# Machine-learning estimates for materials that may not exist (not first-principles results)

[an ML model of a dielectric-dependent hybrid with spin–orbit coupling] K0.5Na0.5SbO3/strontium hafnate, (001) orientation, at the in-plane lattice constant of NdGaO3 (remark: this method failed a lab check): conduction band step from K0.5Na0.5SbO3 to SrHfO3 = 3.95 eV
[ML-r²SCAN+rVV10 with HSE06 band edges] Tl(0001) on SiC(10−10) (4H structure): φBn = 1.71 eV
[ML-r2SCAN meta-GGA] TiRh8Sn2 (Immm): unscreened plasma frequency = 3.12 eV
[ML-r²SCANh] Cs2Ge2S5 (C2/c): high-frequency dielectric constant = 3.57
[ML-HSE06 hybrid DFT] K7NaU4O12 (C2/m): predicted E_gap = 1.88 eV
[ML-r²SCAN with HSE06 band edges] CaCdSe2 (P2/m), cadmium-site vacancy, under the most favorable growth conditions for the defect (remark: further charges may be stable): E_form (EF at midgap) = 0.85 eV
[ML-r²SCAN+rVV10 with HSE06 band edges] beryllium sulfide (111)A [F-43m]/yttrium orthosilicate (10-1) [C2/c] heterointerface, fit 2: valence band step from Y2SiO5 to BeS = 2.23 eV
[ML-r²SCAN+rVV10] glassy Zn0.9Zr0.05W0.05O0.61N0.36 (remark: a learned potential made the glass): material density = 5.65 g/cc
[ML-r²SCAN with HSE06 band edges] DyTaTiSnO7 (P1), oxygen-site vacancy, under the most favorable growth conditions for the defect (remark: further charges may be stable): E_form (EF at midgap) = 1.77 eV
[ML-HSE06 hybrid DFT] CuInRhS4 (P4_122): predicted E_gap = 0.00 eV
[ML-r2SCAN meta-GGA] Hf3NiRu2 (P4/mmm): predicted E_gap = 0.00 eV
[ML-r²SCAN+rVV10 with HSE06 band edges] tungsten diselenide monolayer/ruthenium dioxide (110) interface (remark: this method failed a lab check): φBn = 1.63 eV